Estimates, from a fitted model

Does anyone have the ML-estimated index of refraction of Ag4SeN2O2 handy?
It's 2.44.
Does anyone have the ML-estimated index of refraction of FeI3 (space group #148) handy?
It's 2.69.
Does anyone have the ML-estimated index of refraction of SrMg(SiO3)2 handy?
It's 1.61.